ML estimates for possibly hypothetical materials

When monoclinic Ga2O3(100)/BeO(11-20) is calculated with ML-r²SCAN+rVV10 with HSE06 band edges, the VBM of Ga2O3 relative to BeO is 0.2 eV.

We ran ML-r²SCAN+U on TiMn4Cr7CoPoO18 in P-1 and found that its effective mass of holes is 6 mₑ.

We ran ML-r²SCAN+rVV10 on the Sb_S + S_Sb antisite pair in Sb2S3 in R-3m (charge: 0) and found that its formation energy of a close antisite pair is 1.8 eV.

We ran ML-r²SCAN+rVV10 on double-layer Tl2Si2O5(OH)4 (remark: this method failed a lab check) and found that its reversible work of separation per unit interface area is 0.47 J/m^2.

We ran an ML model of a dielectric-dependent hybrid + SOC on La0.5Y0.5Al0.5In0.5O3/PbTi0.5Sn0.5O3, (001) orientation, at the in-plane lattice constant of NdGaO3 (remark: this method failed a lab check) and found that its CBM of PbSn0.5Ti0.5O3 relative to La0.5Y0.5Al0.5In0.5O3 is -2.2 eV.

We ran ML-r²SCAN+rVV10 on RbKThBr6 in P-31c and found that its formation energy from the elements is -2.0 eV per atom.

When the Mg_Mn defect in Sr2MnTe3 in Pnma is calculated with ML-r²SCAN with HSE06 band edges (remark: further charges may be stable), the trap level E_t − E_v (+1/0) is 0.2 eV.

We ran an ML model of the study of adsorption in HSE06+D4 (starting from r²SCAN's structures) on the DyCo2B2(211) surface in I4/mmm and found that its ΔE_N* (HSE06+D4) is -1.8 eV.

We ran ML-r2SCAN on Li2PtS3 in Pnma and found that its K_0 is 54 GPa.

We ran ML-r²SCAN, without spin-orbit coupling, over all directions on Na4SnGeTe3O3 in Pnma and found that its electron effective mass m* is 0.4 mₑ.

When the Li_Mg defect in MgCdTeSe in R3m (in the growth that favours it most) is calculated with ML-r²SCAN+rVV10 with HSE06 band edges (remark: further charges may be stable), the E_form (E_F at midgap) is -0.1 eV.

We ran ML-HSE06 on Al2(PS4)(SH)3 in P-1 and found that its ε_∞ is 3.8.

We ran ML-r²SCAN+rVV10 on In0.54Sn0.2Zn0.15Ga0.11O1.525 glass (remark: a learned potential made the glass) and found that its density is 6.5 g cm⁻³.

When monolayer HfS2 on VN(100) is calculated with ML-r²SCAN+rVV10, the ideal work of separation (unrelaxed) is 0.8 J/m^2.

We ran ML-r²SCAN with HSE06 band edges on Hf5Ge3 on InAs(110) (remark: this method failed a lab check) and found that its n-type Schottky barrier height is -0.5 eV.

When Ti(0001) on ZrO2(001) (tetragonal zirconia structure) is calculated with ML-r²SCAN+rVV10 with HSE06 band edges, the n-type Schottky barrier height is 0.9 eV.

We ran ML-HSE06 + SOC on Ge0.875Si0.125/In0.0625Al0.875Ga0.0625As, (001) orientation, at the in-plane lattice constant of GaAs (remark: this method failed a lab check) and found that its CBM of In0.0625Al0.875Ga0.0625As relative to Si0.125Ge0.875 is 0.0 eV.

When Be2Nb2Te6I2Cl3 in C2/m is calculated with ML-HSE06, the predicted energy gap is 1.1 eV.

When SrPaAgGeS6 in P21 is calculated with ML-r²SCAN+rVV10, the K_0 is 42 GPa.

We ran ML-r2SCAN on V2Ru in P-31m and found that its direction-averaged coefficient of linear thermal expansion (CLTE) at 300 K is 6 ×10⁻⁶ K⁻¹.

When Ba(110) on B2O3(01−11) (trigonal boria structure) is calculated with ML-r²SCAN+rVV10 with HSE06 band edges, the n-type Schottky barrier height is 1.7 eV.

We ran ML-r2SCAN on the a-SiO2/a-HfO2 heterostructure with a ternary oxide interlayer of 50 cation% Rb and 50 cation% Po at a cation sheet density of 10.9×10¹⁴ cm⁻² (remark: a learned potential made the glass; this method failed a lab check; the HfO2 is largely crystalline) and found that its V_t shift is -1.52 V.

We ran ML-r2SCAN on the Ni4B3/InAlP2(110) interface and found that its interface energy E_int is 1.1 J/m^2.

We ran ML-HSE06 on BaAg2MgF6 in P21/c and found that its predicted energy gap is 4.2 eV.